Machine-learning estimates for materials that may not exist

rhombohedral V9H18C12ClO6F2 in R-3 by ML-r2SCAN+rVV10 -> hole density of states mass 14.0 m_e
trigonal Rb4LiTeAsF12 in P312 by ML-r2SCAN -> hole density of states mass 20.0 m_e
monoclinic rubidium antimonide (RbSb) in P21/c by ML-r2SCAN+rVV10 -> hole density of states mass 3.25 m_e
orthorhombic RbTl8In3Br8Cl8 in Pmm2 by ML-r2SCAN+rVV10 -> hole density of states mass 1.43 m_e